{"formula": "AtKO6Pt", "sg": "P312", "xc": "ML-r²SCAN", "effective hole mass [m₀]": 5.6}
{"formula": "CdMnP2S7", "sg": "C2", "xc": "ML-r²SCAN", "effective hole mass [m₀]": 4.1}